Estimates from a network trained on simulations for materials that may not exist (not simulated directly):

When nitrogen on the oxygen site in rhombohedral magnesium orthotellurate [R-3] is calculated with ML-r2SCAN with HSE06 band edges (remark: further charges may be stable), the transition level above valence band (0/-1) is 2.76 eV.
When B and Co on each other's sites in tetragonal ZrCo2B2 [I4/mmm] (charge: 0) is calculated with ML-r²SCAN, the energy to exchange two nearby atoms is 3.53 eV.